compound & symmetry & system & theory & remark & result \\
\hline
Th2Pd2Ga & P4/mbm & (201) surface & ML-RPBE & - & N adsorption energy (RPBE) -1.55 eV \\
Mo$_{2}$Te(301) & No. 62 & - & ML-r²SCAN & - & vacuum work function 4.13 eV \\
AcMoO4Cl & Pc & - & ML-HSE06 & - & predicted band-gap energy 4.19 eV \\
O$_{4}$SbY & No. 15 & neutral Y monovacancy, at the Y-rich extreme & ML-r²SCAN & - & ΔE$_{f}$ 15.40 eV \\
WSi$_{2}$(110)/monolayer MoS$_{2}$ junction & - & - & ML-r2SCAN+rVV10 & - & unrelaxed W$_{sep}$ 0.95 J/m² \\
V(110)–Pd$_{2}$Si(10$\bar{1}$1) interface & - & - & ML-r2SCAN+rVV10 & this method failed a lab check & ideal work of separation (W$_{sep}$) 3.85 J/m² \\
yttrium metaborate & No. 15 & - & ML-r²SCAN & - & electron effective mass m* 2.37 m0 \\
Cu$_{3}$K$_{2}$Se$_{3}$ & No. 193 & neutral K monovacancy, at the K-rich extreme & ML-r2SCAN+rVV10 & - & ΔE$_{f}$ 2.59 eV \\
amorphous SiO$_{2}$/HfO$_{2}$ with a mixed-oxide dipole layer (75% Sr, 25% Al) & - & - & ML-r²SCAN & a learned potential made the glass; this method failed a lab check; the HfO2 is largely crystalline & ΔVt -0.889 V \\
BCoFe(011) & No. 46 & - & ML-r²SCAN & - & surface energy σ 2.75 J/m² \\
LiCoBr2F & C2/m & - & ML-r2SCAN+U & - & predicted band-gap energy 2.80 eV \\
CuAl on 6H-SiC(0001) & - & - & ML-r²SCAN & - & interfacial energy 1.99 J/m² \\
Ni(111)–CaMoO$_{4}$(001) interface & - & - & ML-r2SCAN+rVV10 with HSE06 band edges & - & n-type barrier height 0.72 eV \\
Fe$_{4}$La$_{3}$Mg$_{4}$O$_{24}$Sn$_{4}$Y & No. 15 & - & ML-r2SCAN+U and PBEsol+U & - & ε(0) 22.3 \\
SiTa$_{4}$ & No. 12 & - & ML-PBEsol & - & intrinsic resistivity at 300 K 88 micro-ohm cm \\
Ca$_{4}$O$_{19}$Re$_{6}$ & No. 197 & - & ML-r2SCAN, quasi-harmonic to first order & - & average linear CTE at 300 K (r2SCAN) 4.7 ppm/K \\